Hf3Ga5 [Cmcm]; ML-r²SCAN; room-temperature resistivity 36.0 uOhm cm
tetragonal Ir₅Co₅Ga₃Mg₃ [P4/mmm, No. 123]; ML-r²SCAN; room-temperature resistivity 18.2 uOhm cm